CuWO4 (copper(II) tungstate) (C2/m), point defect O_i; ML-DD-RSH-CAM (remark: further charges may be stable); transition level above valence band (+1/0): 2.39 eV
amorphous Ge0.9La0.1O1.42N0.35/4H-SiC; ML-r2SCAN with hybrid band edges (remark: a learned potential made the glass; this method failed a lab check); electron barrier: -0.13 eV